Estimates, from a fitted model

# ML-estimated band gap E_g [electron volts]; ML-estimated Young's modulus [GPa]; ML-estimated incompressibility [gigapascals]; ML-estimated energy of formation [eV per atom]; ML-estimated Debye temperature [K]
Sm4InSbS9, 2.05 75 62 -1.72 270
MnBa2S4, 1.46 53 42.9 -1.73 230
ZnCuTeF, 1.58 40.5 56 -1.11 190
In0.6Ga0.4P, 1.84 101 76 -0.42 340
Mg0.98Fe0.02Nb2O6, 3.53 199 162 -2.98 550
K3Cr2Sb3S12, 1.38 33.1 23.8 -0.74 210
NdTiCl5O16, 4.38 34.4 24.1 -0.77 270
Cs2FeTe8, 0.61 22.9 16.4 -0.46 140